{"compound": "Fe26Al27", "space_group": "#221", "method": "ML-r2SCAN", "unscreened free-carrier plasma energy ħω_p [eV]": 2.48}
{"compound": "CrBe4Al", "space_group": "R-3m", "method": "ML-r2SCAN", "unscreened free-carrier plasma energy ħω_p [eV]": 2.95}